Machine-learning estimates for materials that may not exist:

Crystal, Symmetry, System, Functional, Remark, Result
KBaP, P63/mmc, (10-10) surface, an ML model of the study of adsorption in HSE06 (starting from r2SCAN's structures), -, ΔE_H* (HSE06) 0.00 eV
Hf3Ga2, P4/mbm, "neutral Hf vacancy, Hf-rich conditions", ML-r2SCAN meta-GGA, -, energy of formation 3.25 eV
In(101) on TiSi2(001) (C49 structure), -, -, ML-r2SCAN+rVV10, this method failed a lab check, ideal work of separation 1.53 J m⁻²
Zn6Si2SnSe12, C2, -, ML-r2SCAN and r2SCAN+rVV10, -, static dielectric constant κ 9.9
Mg3SbN, Pm-3m, temperature: 300 K, ML-r2SCAN meta-GGA, -, lattice thermal conductivity without isotope scattering 8.9 W/(m·K)
amorphous Si0.58Y0.22Zr0.2O1.422N0.312, -, -, ML-r2SCAN+rVV10, a learned potential made the glass, density (d) 3.79 g/cm^3
Hg0.4375Cd0.5625S/CdS0.9375Te0.0625 on InP(001), -, -, ML-HSE06 with spin–orbit coupling, this method failed a lab check, conduction band lineup (CdS0.9375Te0.0625 measured from Hg0.4375Cd0.5625S) 0.54 eV
TiNbTe4 bilayer, -, -, ML-r2SCAN+rVV10, this method failed a lab check, W_sep 0.371 J m⁻²
monolayer BiOI on W(111), -, -, ML-r2SCAN+rVV10 with HSE06 band edges, this method failed a lab check, n-SBH -0.68 eV
KTaO3/La0.5Bi0.5GaO3 on Sr0.5Pb0.5TiO3(001), -, -, an ML model of a dielectric-dependent hybrid with spin–orbit coupling, this method failed a lab check, valence band lineup (KTaO3 measured from La0.5Bi0.5GaO3) -0.87 eV
"junction between Ga0.125Al0.875Sb and InAs0.375P0.1875Sb0.4375, strained to InP (001)", -, -, ML-HSE06 with spin–orbit coupling, this method failed a lab check, valence band lineup (Al0.875Ga0.125Sb measured from InAs0.375P0.1875Sb0.4375) -0.09 eV
Y3Pd7Sc, P63/mmc, "neutral Pd vacancy, Pd-rich conditions", ML-r2SCAN meta-GGA, -, energy of formation 1.64 eV